A fitted model's guesses for real and hypothetical materials (not first-principles results).

Formula	Space group	System	Functional	Remark	Result
a-Ga$_{25}$Ge$_{30}$S$_{45}$ (at.%)	-	-	ML-r2SCAN+D3	a learned potential made the glass	ΔE$_{form}$ -0.35 eV per atom
Ce5Y2S12	C2/m	-	ML-HSE06 hybrid DFT	-	estimated band gap 0.04 eV
amorphous Ti$_{0.6}$Ga$_{0.4}$O$_{1.31}$N$_{0.33}$ deposited on ML MoTe$_2$	-	-	ML-r2SCAN with hybrid band edges	a learned potential made the glass; this method failed a lab check	E$_c$(Ti$_{0.6}$Ga$_{0.4}$O$_{1.31}$N$_{0.33}$) - E$_c$(MoTe$_2$) 0.25 eV
Ba$_3$Zn$_3$(TeO$_6$)(VO$_4$)$_2$	Pmn2$_1$	-	ML-r2SCAN meta-GGA	-	low-frequency dielectric constant 12.4
C11H15N3O7	P-1	-	ML-r2SCANh	without LO-TO splitting	top zone-centre optical mode 3429 cm-1
YPO4	I-4	(100) surface	ML-r2SCAN+rVV10	-	IP 7.92 eV
In0.5625Ga0.4375Sb/Al0.125Ga0.875As on GaAs(110)	-	-	ML-HSE06+SOC	this method failed a lab check	E$_c$(Al$_{0.125}$Ga$_{0.875}$As) - E$_c$(In$_{0.5625}$Ga$_{0.4375}$Sb) 0.42 eV
ML ZrS$_2$ on a NbN(100) electrode	-	-	ML-r2SCAN+rVV10	-	unrelaxed work of separation W$_{sep}$ 1.72 J/m²